compound, space group, system, functional, remark, result
YCdS2O6Cl, "P-1, No. 2", -, ML-r2SCAN+U, -, shear modulus 22.7 GPa
"R3m InSe(0001) on a P2_1/c Ba3P14(010) substrate, lattice match 2", -, -, ML-r2SCAN+rVV10 with HSE06 band edges, -, valence offset (film less substrate) -0.05 eV
MoTe2 (molybdenum(IV) telluride), "P-6m2, No. 187", hafnium dopant on a molybdenum site, ML-r2SCAN+rVV10 with HSE06 band edges, further charges may be stable, transition level above valence band (0/-1) 0.40 eV
Sc5CS4, "I4/m, No. 87", "C_S–S_C double antisite, charge: 0", ML-r2SCAN+rVV10, -, energy to exchange two nearby atoms 1.41 eV
C3H3RbTe3, "P2_1/c, No. 14", -, ML-r2SCAN+rVV10, -, formation energy -0.17 eV/atom
La4O9B2, "P2_1/c, No. 14", (10-1) slab, ML-DFT (r2SCAN), -, surface energy 0.87 J/m2
a-SiO2/a-HfO2 heterostructure with a ternary oxide interlayer of 75 cation% Lu and 25 cation% In, -, -, ML-DFT (r2SCAN), a learned potential made the glass; this method failed a lab check; the HfO2 is largely crystalline, threshold shift -0.193 V
GaAlRbTe2, "Cmme, No. 67", -, ML-hybrid DFT (HSE06), -, estimated band gap 0.36 eV
Hf5Sn3 contact on InAlP2(110), -, -, ML-DFT (r2SCAN), -, interface energy -0.02 J/m²
Pm-3m YPt3(100) contact on Fm-3m BaO(100), -, -, ML-r2SCAN+rVV10 with HSE06 band edges, this method failed a lab check, electron barrier 0.38 eV
BiOSe, "I4/mmm, No. 139", "neutral oxygen vacancy, O-rich", ML-DFT (r2SCAN), -, formation energy 3.25 eV
La3Pt on a-SiO2, -, -, ML-DFT (r2SCAN), a learned potential made the glass, unrelaxed work of separation 2.75 J/m²
HfSb contact on β-Ga2O3(100), -, -, ML-DFT (r2SCAN), -, interface energy -2.63 J/m²
Hf5Si3 contact on ZnS(001), -, -, ML-r2SCAN with HSE06 band edges, this method failed a lab check, electron barrier 0.98 eV
GaCrTa, "Imma, No. 74", -, "ML-r2SCAN, quasi-harmonic to first order", -, mean linear thermal expansion at 300 K by r2SCAN 8.7 10⁻⁶/K
F-43m CdSe(110)/P6_3/mmc MoSe2(0001), -, -, ML-r2SCAN+rVV10, this method failed a lab check, work of separation 0.23 J/m²
V4Ca6BaO17, "R-3m, No. 166", -, ML-hybrid DFT (HSE06), -, electronic permittivity 3.42
"Pnma CuSbS2(001)/Fm-3m RbCl(100), lattice match 2", -, -, ML-r2SCAN+rVV10, this method failed a lab check, work of separation 0.26 J/m²
AlAs0.75P0.25/GaAs0.875P0.125 on InP(001), -, -, ML-HSE06 with spin–orbit coupling, this method failed a lab check, electron barrier from the first layer into the second -0.17 eV
CH6N6O5, "P-1, No. 2", (10-1) slab, ML-RPBE, -, adsorption energy of H by RPBE 0.22 eV
W3K2O10, "C2/c, No. 15", -, ML-r2SCANh, -, electronic permittivity 3.39
Ga5Sc3O12, "Ia-3d, No. 230", (110) slab, ML-DFT (r2SCAN), -, adsorption energy of O by r2SCAN 1.36 eV
BaCrB2O6, "P-1, No. 2", -, ML-r2SCAN+U, -, mean electron effective mass 2.50 m_e
amorphous Zn0.46Ti0.45Ta0.09O1.59, -, -, ML-r2SCAN+rVV10, a learned potential made the glass, Young's modulus 106 GPa